Machine-learning estimates, not calculations

With ML-predicted r²SCAN+rVV10, we obtain for a Be(0001)/TaSi2(11−21) (C40 structure) stack (remark: this method has passed no lab check, and failed one on pairs that react) an ideal work of separation of 2.71 J m⁻².

With ML-predicted r²SCAN+rVV10, we obtain for Al3Sc(111) on SiO2(101) (α-cristobalite structure) (remark: this method failed a lab check: a work of adhesion's change between two substrates) an ideal work of separation of 0.29 J m⁻².

With ML-predicted r²SCAN+rVV10, we obtain for Fd-3m YNi2(100) on R-3c LaCuO3(01-12) an ideal work of separation of 6.24 J m⁻².

With ML-predicted r²SCAN+rVV10, we obtain for CaO2(001) covered by NaBr(110) an ideal work of separation of 0.31 J m⁻².

Calculations on an Ir(001)/MgF2(101) (rutile structure) stack with ML-predicted r²SCAN+rVV10 (remark: this method failed a lab check: a work of adhesion's change between two substrates) yield an ideal work of separation of 0.74 J m⁻².

Calculations on ferroelectric orthorhombic ZrO2(110) covered by TeO3(01-12) with ML-predicted r²SCAN+rVV10 yield an ideal work of separation of 1.75 J m⁻².

With ML-predicted r²SCAN+rVV10, we obtain for YCo5(0001) covered by Ta3B2(110) an ideal work of separation of 4.74 J m⁻².

Calculations on I4/mmm TiAl3(112) on Cmc21 Si2N2O(100) with ML-predicted r²SCAN+rVV10 (remark: this method failed a lab check: work of separation) yield an ideal work of separation of 2.92 J m⁻².

With ML-predicted r²SCAN+rVV10, we obtain for P6/mmm YSi2(11-20) on P63/mmc MnSb(10-11) an ideal work of separation of 1.73 J m⁻².

Calculations on Cu2HgSiTe4(110) covered by PdCoO2(01-15) with ML-predicted r²SCAN+rVV10 (remark: this method failed a lab check: work of separation) yield an ideal work of separation of 1.49 J m⁻².

With ML-predicted r²SCAN+rVV10, we obtain for TaSi2(0001) covered by TiO(001) an ideal work of separation of 2.89 J m⁻².

With ML-predicted r²SCAN+rVV10, we obtain for P63mc CdS(0001)A on F-43m AlAs(111)B an ideal work of separation of 1.94 J m⁻².